amorphous W0.59Sc0.27Hf0.14Ox by ML-r2SCAN+rVV10 (remark: a learned potential made the glass) → average distance between bonded atoms 1.959 Å
Fe–Ta–B glass (82 at.% Fe, 4 at.% Ta and 14 at.% B) by ML-r²SCAN (remark: a learned potential made the glass) → average distance between bonded atoms 2.527 Å